None of the values below was calculated or measured; each is a machine-learned estimate of what the named method would yield. Some random noise has been added.

In ML-predicted HSE06, the neutral-state binding energy associated with a single Be vacancy adjacent to the Cr_Be substitutional defect in wurtzite BeO is 7.6 eV.
The binding energy (drop in energy from two distant neutral defects to one neutral pair) that ML-predicted HSE06 assigns to SiGe, ordered as zinc blende (the real alloy is random) containing a single S atom replacing Ge and Al substituting for Ge as nearest neighbours is 1.5 eV.
With ML-predicted HSE06, the complex binding energy (sum of the two neutral formation energies minus that of the neutral pair) for a complex of the F-on-O substitution and Sb substituting for O at nearest-neighbour separation in fluorite CeO2 is 1.72 eV.
In the ML-predicted HSE06 description of a defect pair in Si (Fd-3m) with substitutional C on the Si site next to Al on a host lattice site, the binding energy (neutral pair relative to its separate neutral parts, positive if bound) is 1.1 eV.
For reference, the ML-predicted HSE06 pairwise binding energy for the nearest-neighbour pair of the Y_Zn substitutional defect and C at a site normally held by Zn in zinc-blende ZnS (remark: all defects neutral) is 1.6 eV.
When SiGe, ordered as zinc blende (the real alloy is random) with an interstitial Zn atom sitting right next to a single Co interstitial is treated with ML-predicted HSE06, the defect binding energy (pair and separate parts all uncharged, positive means bound) is 1.27 eV.
What does ML-predicted r2SCAN+rVV10 give for the relaxed separation energy per unit area of the Ti(0001)/CaF2(111) (fluorite structure) interface after the addition of F impurities at 9.0e14 cm⁻² (remark: this method failed a lab check: a work of adhesion's change between two substrates)? 0.8 J/m².
For the segregation energy (negative when the best interface site is more stable than a site inside the semiconductor) of the Zn-on-Ge substitution sitting between the PdGe film and the Ge(001) surface (remark: an idealized interface), ML-predicted r2SCAN yields -1.0 eV.
Our ML-predicted HSE06 estimate of the binding energy (drop in energy from two distant neutral defects to one neutral pair) for the nearest-neighbour pair of one Te atom in place of a host S atom and an empty Mo lattice site in monolayer MoS2 is about 0.8 eV.
The ML-predicted r2SCAN interfacial segregation energy for a single Cl interstitial at the junction of V5Si3 and SiGe(110) (remark: an idealized interface) is -2.74 eV.
The ML-predicted r2SCAN functional places the interface segregation energy (referenced to the dopant inside the semiconductor, negative if the best interface site attracts it) for one Zn atom in place of a host Si atom placed at the Ni3Sn4-on-Si(001) interface (remark: an idealized interface) at about -1.6 eV.
The ML-predicted r2SCAN dopant segregation energy for an interstitial Nb atom at the boundary between Si(001) and a film of amorphous Al2Ti2O7 (remark: an idealized interface; a learned potential made the glass) is 0.11 eV.
For the nearest-neighbour configuration of Fe at an interstitial site and a single Fe atom replacing Ge in SiGe, ML-predicted HSE06 gives the binding energy (energy released when two neutral defects form a neutral pair) as 1.7 eV.
